Surrogate-model predictions

When Pmmn Cu3Al(021) on Fm-3m Al(110) is calculated with ML-r2SCAN+rVV10, the separation work is 2.42 J m-2. We ran ML-r2SCAN+rVV10 on Ru(101̄0) (P6₃/mmc) on top of NbP(101) (I4₁md) and found that its separation work is 4.49 J m-2.